ML estimates.

[ML-DFT (r2SCAN)] Zr4AuS2 [Cmcm]: spectral reflectance R(λ) at 550 nm = 53 %
[ML-DFT (r2SCAN)] ZrPtIn5 [Pnma]: spectral reflectance R(λ) at 550 nm = 60 %
[ML-DFT (r2SCAN)] HfNiRhGa [I-4m2]: spectral reflectance R(λ) at 550 nm = 54 %
[ML-DFT (r2SCAN)] YSc2Al [P4mm]: spectral reflectance R(λ) at 550 nm = 52 %